crystal; symmetry; method; reflectance (633 nm) [%]
Th₂Mg₃Bi₃; #129; ML-r2SCAN+rVV10; 48.8
Y3TaAl8; R3m; ML-r²SCAN; 59.6
Y₆Li₂Ag; #71; ML-r²SCAN; 57.3
TiCo3Ga2; P4/mmm; ML-r²SCAN; 49.4
BaHg3; P63/mmc; ML-r²SCAN; 50.2
La₃NiN; #62; ML-r²SCAN; 51.0
Ga₃Pd₄Al₂; #12; ML-r²SCAN; 60.1
Ni₃IrPt₂; #156; ML-r²SCAN; 73.7
Hf₄Rh₇Ge₆; #229; ML-r²SCAN; 54.2
LiSc₃Br₈; #166; ML-r2SCAN+rVV10; 7.1
In₂Sn₃Ge₂; #8; ML-r2SCAN+rVV10; 63.5
Ta₂WN₅; #12; ML-r²SCAN; 30.0
Ag₂Pd₃Os; #164; ML-r²SCAN; 68.2
MgRh₄Al₂Sn; #123; ML-r²SCAN; 48.7
ScZn5InCu4Pt4; Cm; ML-r²SCAN; 65.1
Al₃CoCu₂Ir₃; #12; ML-r²SCAN; 57.3